Machine-learning estimates, not calculations

4H-SiC (P63mc), B_C-Sc_C complex by ML-estimated HSE06 (remark: shallow levels aren't counted) → +2/+1 level relative to the VBM 0.49 eV
β-Ga2O3, Mo substituting for Ga paired with interstitial Cr by ML-estimated HSE06 (remark: shallow levels aren't counted) → ε(+1/0) − E_V 3.73 eV
silicon, Sc on Si's site next to Sn on Si's site by ML-estimated HSE06 → reaction energy gain for Sc_Si(-1) + Sn_Si(0) → Sc_Si–Sn_Si(-1) 0 eV
α-Ge, interstitial Be paired with a single F interstitial at nearest-neighbour distance by ML-predicted HSE06 (remark: shallow levels aren't counted) → +1/-1 level, VBM-referenced 0.69 eV
wurtzite AlN, Lu_Al substitution next to Mg on the Al site by ML-estimated HSE06 (remark: shallow levels aren't counted) → thermodynamic charge transition level (0/-1) from the valence band 0.82 eV
zinc-blende AlAs, Ca_Al substitution paired with Se on the As site by ML-estimated HSE06 → neutral-state association energy 2.63 eV
α-quartz SiO2 (P3221), nearest-neighbor pair of interstitial K and Sn substituting for Si by ML-predicted HSE06 → E_B (neutral) 2.67 eV
bixbyite In2O3, Ti substituting for In directly beside the Ba_In substitutional defect by estimated HSE06 → binding energy (positive if they attract) (Ba_In(+1) + Ti_In(+1) → Ba_In–Ti_In(+2)) 0.23 eV
monoclinic HfO2, Mo replacing a Hf atom paired with an extra, interstitial F atom by ML-estimated HSE06 → binding energy of the -1 complex 0.07 eV
ZrO2, Si(O) diffusing via V(O) in charge state +2, tetragonal by ML-estimated HSE06 → energy barrier for diffusion (excluding formation) 1.79 eV
wurtzite ZnO (P63mc), titanium substituting for zinc beside germanium replacing a zinc atom by estimated HSE06 (remark: shallow levels aren't counted) → location of ε(+2/+1) above the valence band edge 2.3 eV
C, interstitial Mn atom, q = +2, diamond-cubic by ML-r2SCAN → migration barrier 2.04 eV
zinc-blende GaAs, 1NN complex of interstitial K with Zr occupying one Ga site by ML-estimated HSE06 → binding energy of the complex formed via Zr_Ga(+1) + K_i(+1) → Zr_Ga–K_i(+2) -0.21 eV
HfZrO4 (Pc), complex of an interstitial Cu atom and Be on the Zr sublattice at nearest-neighbour separation, an ordered alloy by ML-predicted HSE06 (remark: shallow levels aren't counted) → ε(+2/+1) referenced to the valence band edge 0.75 eV
bixbyite Y2O3, nearest-neighbor pair of a Ni_Y substitution and substitutional Hf on the Y sublattice by ML-predicted HSE06 (remark: shallow levels aren't counted) → -2/-3 level, VBM-referenced 5.65 eV
CuAu-I ordered InGaAs2 (P-4m2), Sc on In's site next to interstitial N, an ordered alloy by surrogate HSE06 → binding energy of the complex formed via Sc_In(0) + N_i(+1) → Sc_In–N_i(+1) 0.4 eV
zinc-blende InP, nearest-neighbour pair of a single Hf atom replacing In and a single In vacancy by ML-estimated HSE06 → binding energy (positive if they attract) (Fermi level at the valence band's top) 0.15 eV
cassiterite (SnO2), Nb occupying one Sn site paired with Se on the O sublattice at nearest-neighbour distance by estimated HSE06 (remark: shallow levels aren't counted) → transition level above valence band (+5/+3) 0.34 eV
cubic BN, strontium atom occupying a boron site paired with titanium substituting for boron by ML-predicted HSE06 (remark: shallow levels aren't counted) → transition level above valence band (+2/+1) 0.47 eV
wurtzite GaN (P63mc), As occupying one Ga site directly beside the Cd_Ga substitutional defect by ML-HSE06 → complex binding energy for total charge -1 0.25 eV
HfSiO4 (I41/amd), nearest-neighbor pair of interstitial Ni and substitutional Y on the Hf sublattice by ML-HSE06 → energy released by the reaction Y_Hf(-1) + Ni_i(+1) → Y_Hf–Ni_i(0) 0.57 eV
ZnTe (F-43m), Al on Zn's site next to C on Zn's site by ML-HSE06 (remark: shallow levels aren't counted) → transition level above valence band (+1/-1) 1.54 eV
Al2O3 (C2/m), Ga on interstitial sites, q = -1, θ-phase by ML-r2SCAN → rate-limiting migration barrier 0.41 eV
beta-Si3N4 (P63/m), Mn substituting for Si next to the N vacancy by ML-estimated HSE06 → binding energy (positive if they attract) (Mn_Si(-1) + v_N(0) → Mn_Si–v_N(-1)) 3 eV